Machine-learning estimates for materials that may not exist.

We ran ML-r2SCAN+rVV10 on Hf(0001) on VC(001) (rock salt structure) (remark: this method failed a lab check) and found that its reversible work per unit area to separate the interface into two free surfaces is 3.96 J/m². We ran ML-r2SCAN+rVV10 on the interface between titanium aluminide (101) and Fe2P-structured palladium silicide (11−21) (remark: this method failed a lab check) and found that its reversible work per unit area to separate the interface into two free surfaces is 3.39 J/m².